Read every value below as a machine-learned estimate of what the stated method would give, not as a calculation or measurement. Some random noise has been added.

Result for N at an interstitial site directly beside As substituting for C in 3C-SiC (remark: all defects neutral), ML-estimated HSE06 level, pair binding energy: 1.5 eV.
Using ML-estimated r2SCAN, we find that the best-site segregation energy (interface minus semiconductor interior) for the Mo/Ge(110) heterointerface hosting an extra Sc atom between lattice sites (remark: an idealized interface) is -2.2 eV.
For reference, the ML-estimated HSE06 pair binding energy for interstitial C paired with Mn at a site normally held by Ge at nearest-neighbour distance in SiGe (F-43m) (remark: all defects neutral) is 2.4 eV.
Turning to the nearest-neighbour pair of an extra Ti atom between lattice sites and the Ag_i defect in β-Ga2O3, the ML-estimated HSE06 defect binding energy (pair and separate parts all uncharged, positive means bound) amounts to -1.1 eV.
The ML-estimated HSE06 total binding energy (fully separated minus clustered, neutral charge states throughout) for a monovacancy with three B and one Se substituted in its first shell in Ge (Fd-3m) is 2.5 eV.
The ML-estimated HSE06 data give the defect-pair binding energy for an empty N lattice site and one F atom in an interstitial position side by side in orthorhombic Si2N2O (remark: all defects neutral) as about 4.5 eV.
The ML-estimated HSE06 functional places the binding energy (neutral pair relative to its separate neutral parts, positive if bound) for the first-neighbour pair formed by one Nb atom adsorbed on the sheet and substitutional Na on the Mo site in monolayer MoS2 at 7.5 eV.
Using ML-estimated HSE06, we find that the total complex binding energy (summed formation energies of the neutral constituents minus that of the neutral cluster) for the vacancy-centred C2N2V cluster in Si is 6.4 eV.
Our ML-estimated HSE06 estimate of the binding energy (drop in energy from two distant neutral defects to one neutral pair) for a single Cr interstitial directly beside one Nb atom in an interstitial position in C is 5.0 eV.
ML-estimated HSE06 puts the pair binding strength (energy by which the neutral pair lies below its separate neutral constituents) for the F interstitial directly beside the Mg-on-Si substitution in silicon at 1.9 eV.
We consider substitutional S on the Si site at the interface that Si(110) forms with HfGe (remark: an idealized interface), for which the ML-estimated r2SCAN interfacial dopant segregation energy is -3.5 eV.
Density functional theory with ML-estimated HSE06 puts the pair stabilization energy (energy saved by combining two neutral defects into a neutral complex) for the first-neighbour pair formed by a single Li interstitial and an interstitial Ta atom in Si3N4 at about 1.2 eV.
As for Mg on a host lattice site at the junction of TiB2 and Si(111) (remark: an idealized interface), the interfacial segregation energy (energy at the preferred interface site, taking the semiconductor interior as zero) with ML-estimated r2SCAN comes out at -2.60 eV.
We consider the interface between Au(111) and C40-type TaSi2(11-21) containing 1.4e15 atoms/cm² of F (remark: not checked against measurements), for which the ML-estimated r2SCAN relaxed work of separation (impurity left on the energetically preferred surface) is 0.09 J/m².
As for the B_Si substitutional defect in the interfacial region of WB2 (relaxed from COD 1510852)/Si(111) (remark: an idealized interface), the interfacial segregation energy (energy at the preferred interface site, taking the semiconductor interior as zero) with ML-estimated r2SCAN comes out at -0.3 eV.
ML-estimated HSE06 | an extra Ru atom between lattice sites held at the SnV complex in Si (remark: all defects neutral) | binding energy of the added interstitial | 2.80 eV
